Machine-learning estimates, not calculations

Task: estimate the estimated r2SCAN+rVV10 result for tetragonal WB(001)/orthorhombic W2C(111).
Answer: W_sep 4.27 J/m^2